Values estimated by a neural network for possibly hypothetical materials.

Compound & Theory & Remark & Barrier height ΦBn [eV] \\
\hline
Cmcm ScGe2(021) on Aea2 Si2CN4(100) & ML-r²SCAN+rVV10 with HSE06 band edges & this method failed a lab check & 3.20 \\
P63/mmc Th(10-11) on P63/mmc WSe2(0001) & ML-r²SCAN+rVV10 with HSE06 band edges & this method failed a lab check & 0.49 \\
Ni2Si(101) contact to Cu2SnS3(010) & ML-r²SCAN+rVV10 with HSE06 band edges & this method failed a lab check & -0.07 \\
MnAl(201) contact to La2Zr2O7(110) & ML-r²SCAN+rVV10 with HSE06 band edges & this method failed a lab check & 1.55 \\